ML estimates for known or invented materials:

In0.1875Al0.8125As/GaAs0.6875Sb0.3125 on Ge(110) | ML-HSE06 with spin–orbit coupling (remark: this method failed a lab check) | hole barrier from the first layer into the second -0.87 eV
In$_{0.3125}$Ga$_{0.6875}$As$_{0.375}$P$_{0.625}$/Ga$_{0.875}$In$_{0.125}$As heterojunction, (001) orientation, at the in-plane lattice constant of InP | ML-HSE06 with spin–orbit coupling (remark: this method failed a lab check) | hole barrier from the first layer into the second -0.19 eV
GaAs/Al$_{0.0625}$Ga$_{0.9375}$As$_{0.875}$P$_{0.125}$ heterojunction, (001) orientation, at the in-plane lattice constant of GaAs | ML-HSE06 with spin–orbit coupling (remark: this method failed a lab check) | hole barrier from the first layer into the second 0.08 eV
InSb$_{0.125}$P$_{0.875}$/InAs heterojunction, (001) orientation, at the in-plane lattice constant of InAs | ML-HSE06 with spin–orbit coupling (remark: this method failed a lab check) | hole barrier from the first layer into the second -0.06 eV
In$_{0.25}$Ga$_{0.75}$As$_{0.1875}$Sb$_{0.8125}$/GaSb heterojunction, (001) orientation, at the in-plane lattice constant of InP | ML-HSE06 with spin–orbit coupling (remark: this method failed a lab check) | hole barrier from the first layer into the second -0.05 eV
In$_{0.875}$Al$_{0.125}$As$_{0.6875}$P$_{0.3125}$/Al$_{0.625}$In$_{0.375}$As heterojunction, (001) orientation, at the in-plane lattice constant of InP | ML-HSE06 with spin–orbit coupling (remark: this method failed a lab check) | hole barrier from the first layer into the second 0.16 eV
GaP$_{0.4375}$As$_{0.5625}$/In$_{0.125}$Ga$_{0.875}$As$_{0.625}$P$_{0.375}$ heterojunction, (001) orientation, at the in-plane lattice constant of In$_{0.125}$Al$_{0.875}$As | ML-HSE06 with spin–orbit coupling (remark: this method failed a lab check) | hole barrier from the first layer into the second 0.02 eV
In$_{0.5}$Al$_{0.125}$Ga$_{0.375}$As$_{0.6875}$P$_{0.3125}$/Al$_{0.4375}$In$_{0.5625}$As heterojunction, (001) orientation, at the in-plane lattice constant of In$_{0.375}$Al$_{0.625}$As | ML-HSE06 with spin–orbit coupling (remark: this method failed a lab check) | hole barrier from the first layer into the second 0.00 eV
ZnO/Ga$_{0.3125}$Al$_{0.6875}$N heterojunction, (10$\bar{1}$0) orientation, at the in-plane lattice constant of Al$_{0.5}$Ga$_{0.5}$N | ML-HSE06 with spin–orbit coupling (remark: this method failed a lab check) | hole barrier from the first layer into the second 0.65 eV
Si0.25Ge0.65625Sn0.09375/GaAs on GaAs(110) | ML-HSE06 with spin–orbit coupling (remark: this method failed a lab check) | hole barrier from the first layer into the second 0.56 eV
In0.1875Ga0.8125As0.0625Sb0.9375/Hg0.0625Cd0.9375S0.3125Se0.6875 on GaSb(001) | ML-HSE06 with spin–orbit coupling (remark: this method failed a lab check) | hole barrier from the first layer into the second 1.47 eV
InP$_{0.25}$As$_{0.75}$/Ga$_{0.0625}$Al$_{0.9375}$Sb heterojunction, (001) orientation, at the in-plane lattice constant of Zn$_{0.125}$Cd$_{0.875}$Se | ML-HSE06 with spin–orbit coupling (remark: this method failed a lab check) | hole barrier from the first layer into the second -0.42 eV
Si/Ge$_{0.40625}$Si$_{0.59375}$ heterojunction, (001) orientation, at the in-plane lattice constant of Si$_{0.25}$Ge$_{0.75}$ | ML-HSE06 with spin–orbit coupling (remark: this method failed a lab check) | hole barrier from the first layer into the second -0.19 eV
Al$_{0.625}$In$_{0.375}$Sb/Al$_{0.0625}$Ga$_{0.9375}$As$_{0.5625}$Sb$_{0.4375}$ heterojunction, (001) orientation, at the in-plane lattice constant of CdTe | ML-HSE06 with spin–orbit coupling (remark: this method failed a lab check) | hole barrier from the first layer into the second -0.32 eV
Ga$_{0.3125}$Al$_{0.6875}$As/Al$_{0.8125}$In$_{0.1875}$P heterojunction, (001) orientation, at the in-plane lattice constant of GaAs | ML-HSE06 with spin–orbit coupling (remark: this method failed a lab check) | hole barrier from the first layer into the second 0.48 eV
Ga$_{0.3125}$Al$_{0.6875}$N/In$_{0.125}$Al$_{0.5625}$Ga$_{0.3125}$N heterojunction, (0001) orientation, at the in-plane lattice constant of GaN | ML-HSE06 with spin–orbit coupling (remark: this method failed a lab check) | hole barrier from the first layer into the second -0.17 eV
In$_{0.75}$Al$_{0.25}$As$_{0.75}$P$_{0.25}$/Zn$_{0.125}$Mg$_{0.875}$S$_{0.0625}$Se$_{0.9375}$ heterojunction, (001) orientation, at the in-plane lattice constant of Zn$_{0.375}$Cd$_{0.625}$Se | ML-HSE06 with spin–orbit coupling (remark: this method failed a lab check) | hole barrier from the first layer into the second 1.50 eV
MgS/Zn0.375Cd0.625S on GaAs(001) | ML-HSE06 with spin–orbit coupling (remark: this method failed a lab check) | hole barrier from the first layer into the second -0.99 eV
In$_{0.6875}$Ga$_{0.3125}$As$_{0.8125}$P$_{0.1875}$/MgSe$_{0.75}$S$_{0.25}$ heterojunction, (001) orientation, at the in-plane lattice constant of InP | ML-HSE06 with spin–orbit coupling (remark: this method failed a lab check) | hole barrier from the first layer into the second 1.83 eV
CdTe$_{0.6875}$S$_{0.3125}$/Zn$_{0.125}$Cd$_{0.125}$Mg$_{0.75}$Te heterojunction, (110) orientation, at the in-plane lattice constant of CdTe | ML-HSE06 with spin–orbit coupling (remark: this method failed a lab check) | hole barrier from the first layer into the second 0.33 eV
GaSb$_{0.125}$As$_{0.875}$/Al$_{0.5}$In$_{0.5}$P heterojunction, (001) orientation, at the in-plane lattice constant of In$_{0.4375}$Al$_{0.5625}$As$_{0.375}$P$_{0.625}$ | ML-HSE06 with spin–orbit coupling (remark: this method failed a lab check) | hole barrier from the first layer into the second 0.89 eV
AlSb/In$_{0.6875}$Al$_{0.3125}$As$_{0.5}$P$_{0.5}$ heterojunction, (001) orientation, at the in-plane lattice constant of InP | ML-HSE06 with spin–orbit coupling (remark: this method failed a lab check) | hole barrier from the first layer into the second 0.81 eV
In$_{0.0625}$Al$_{0.1875}$Ga$_{0.75}$N/In$_{0.3125}$Al$_{0.625}$Ga$_{0.0625}$N heterojunction, (0001) orientation, at the in-plane lattice constant of AlN | ML-HSE06 with spin–orbit coupling (remark: this method failed a lab check) | hole barrier from the first layer into the second -0.10 eV
AlP/In$_{0.625}$Al$_{0.375}$As$_{0.125}$P$_{0.875}$ heterojunction, (001) orientation, at the in-plane lattice constant of Si$_{0.5}$Ge$_{0.5}$ | ML-HSE06 with spin–orbit coupling (remark: this method failed a lab check) | hole barrier from the first layer into the second -0.49 eV